Wherever a method is named below, the value is a machine-learned estimate of what it would give, not a calculation or measurement. Some random noise has been added.

If surrogate r2SCAN is used for Co(0001) deposited over 1/2 ML of O on CeO2(111) (fluorite structure) (remark: not checked against measurements), the resulting relaxed work of adhesion is 0.7 J/m2.
For the O vacancy next to a single Te atom replacing O in orthorhombic Si2N2O, the pair dissociation energy (energy needed to split the neutral pair into isolated neutral defects) expected from surrogate HSE06 is 0.2 eV.
The surrogate HSE06 value of the pairing energy (isolated neutral defects minus neutral pair, positive if bound) for the Cr-on-Si substitution and the Hf interstitial side by side in silicon is 2.3 eV.
Turning to an overlayer of In(101) on lithium niobate-type LiNbO3(11-20) with Cl at a dose of 3.7e14 cm^-2 at the buried interface (remark: this method failed a lab check: a work of adhesion's change between two substrates), the surrogate r2SCAN+rVV10 relaxed separation energy per unit area amounts to 0.8 J/m².
The value we adopt for the surrogate HSE06 neutral-pair binding energy of one N atom in an interstitial position with Cr at a site normally held by Si as its nearest neighbour in SiGe, ordered as zinc blende (the real alloy is random) is 2.3 eV.
System: Ge containing an extra Cr atom between lattice sites attached to a complex of one vacancy and three C on adjoining lattice sites; functional: surrogate HSE06; attachment energy (one extra neutral interstitial joining a neutral cluster, positive if bound): 4.5 eV.
Entry for a film of Pt(001) on Hf-ended orthorhombic perovskite-type SrHfO3(010) with 9.0 Cl atoms per square nanometre at the interface (remark: not checked against measurements): surrogate r2SCAN impurity-modified work of separation = 0.38 J/m².
Evaluating the bulk-to-interface transfer energy (dopant energy at the best interface site minus that in the semiconductor) for an interstitial Nb atom at the buried interface of Hf3Ge2-covered Si(001) (remark: an idealized interface) with surrogate r2SCAN gives -2.04 eV.
The surrogate r2SCAN+rVV10 value of the film-substrate work of separation (including relaxation, with the impurity remaining on the surface where it is more stable) for Nb(110) on polar orthorhombic hafnia-type ZrO2(210) with 1/4 ML of Si where the two meet (remark: this method failed a lab check: a work of adhesion's change between two substrates) is about 1.6 J/m².
Note on Mn occupying one Ge site and a vacancy on neighbouring sites in germanium (remark: all defects neutral): pair binding energy with surrogate HSE06 is about 1.3 eV.
For the work of separation for Sn(100) bonded to C49-type TiSi2(010) with 1.3e15 F atoms per square centimetre in between (remark: this method has passed no lab check, and failed one on pairs that react), the surrogate r2SCAN+rVV10 value is 0.5 J/m².
We consider P substituting for N and Br on the N sublattice side by side in Si3N4 (P63/m), for which the surrogate HSE06 binding energy (neutral pair relative to its separate neutral parts, positive if bound) is 1.0 eV.
